Machine-learning estimates for known or invented materials:

[ML-DFT (r2SCAN)] tetragonal Ta4Cu3 in P4/nbm: bare plasma frequency ωpl = 4.21 eV
[ML-DFT (r2SCAN)] tetragonal HfTaTi8Co10 in P4/mmm: bare plasma frequency ωpl = 3.82 eV
[ML-DFT (r2SCAN)] orthorhombic ordered Sn0.5Si0.5Pd in Pnma: bare plasma frequency ωpl = 4.54 eV
[ML-DFT (r2SCAN)] orthorhombic CaRh5Bi2 in Immm: bare plasma frequency ωpl = 3.36 eV
[ML-DFT (r2SCAN)] Sr3Ni4Si4 in Immm: bare plasma frequency ωpl = 3.66 eV
[ML-DFT (r2SCAN)] monoclinic Sr9Ti3Rh3O20 in P21/m: bare plasma frequency ωpl = 0.84 eV
[ML-DFT (r2SCAN)] tetragonal LuCo4Ge6 in I-42m: bare plasma frequency ωpl = 2.80 eV
[ML-DFT (r2SCAN)] orthorhombic Zn6Cu3Pd3S4 in Cmm2: bare plasma frequency ωpl = 2.86 eV
[ML-DFT (r2SCAN)] tetragonal WMg2Cu in P4/mmm: bare plasma frequency ωpl = 5.35 eV
[ML-DFT (r2SCAN)] orthorhombic ScCo6Zn6 in Immm: bare plasma frequency ωpl = 4.08 eV
[ML-DFT (r2SCAN)] hexagonal HfPd2Zn3 in P6/mmm: bare plasma frequency ωpl = 5.11 eV
[ML-DFT (r2SCAN)] Ga3Cu9Ru2Pt10 in R-3m: bare plasma frequency ωpl = 3.96 eV